Estimates, from a fitted model

For each compound: ML-estimated incompressibility [GPa]; ML-estimated modulus of rigidity [GPa]; ML-estimated thermal conductivity [W/(cm K)]; ML-estimated melting point [K]
O₁₃Pt₃Sn₂Sr₃: 128, 52, 0.036, 1700
AlSBr₃O₂: 10.4, 6.5, 0.012, 460
Sn₃Rh: 102, 44, 0.11, 1100
KEuFe₄P₄: 65, 50, 0.044, 1500
Sc3SiO: 120, 72, 0.065, 2100
Ir₀.₂Cr₀.₈O₂: 252, 100, 0.11, 1700
Mg0.1PbS0.9O4 [Pnma]: 58, 24, 0.014, 1100